| compound | space group | system | functional | remark | E(+/0) - E_VBM [eV] |
|---|---|---|---|---|---|
| Rb24La7ReSb16O48 | Cm | antisite La on the Rb sublattice | ML-r2SCAN with HSE06 band edges | further charges may be stable | 1.79 |